Please note that all values here are machine-learned estimates of the indicated method's results, not actual calculations or measurements. Some random noise has been added.

The surrogate r2SCAN+rVV10 value of the relaxed adhesion energy (work per area to split the interface, minimized over which surface keeps the impurity) for FeB-type ZrSi(111) coated with NiAl(110), with 1.2e15 atoms/cm² of Ti at the boundary (remark: this method has passed no lab check, and failed one on pairs that react) is 4.0 J/m2.
If you need the interstitial binding energy (relative to the existing neutral cluster and a distant neutral interstitial, positive if bound) for the vacancy-dopant cluster Mg4V in Si (Fd-3m) after capturing the Pd interstitial, surrogate HSE06 gives 2.53 eV.
The surrogate HSE06 result for the defect-defect binding energy of a complex of Co occupying one Ge site and the Cd_Ge substitutional defect at nearest-neighbour separation in SiGe (remark: all defects neutral) is 0.38 eV.
For reference, the surrogate HSE06 neutral binding energy (referenced to the two isolated neutral defects, positive if pairing is favoured) for Be on the Ga sublattice as a nearest neighbour of Au at an interstitial site in GaN is 2.7 eV.
For an interstitial Zn atom with interstitial Ru as its nearest neighbour in germanium, surrogate HSE06 gives the defect binding energy (pair and separate parts all uncharged, positive means bound) as about 1.4 eV.
Checked the surrogate r2SCAN interfacial work of separation (both surfaces relaxed, impurity retained by the one that binds it more strongly) for Al3Sc(111)/Zr-ended aluminium diboride-type ZrB2(0001) with Ti at an areal density of 3.5 nm^-2 between film and substrate (remark: not checked against measurements) and got about 2.9 J/m2.
Evaluating the defect binding energy (pair and separate parts all uncharged, positive means bound) for a complex of an adsorbed N atom and one Al atom adsorbed on the sheet at nearest-neighbour separation in monolayer MoSe2 with surrogate HSE06 gives 1.8 eV.
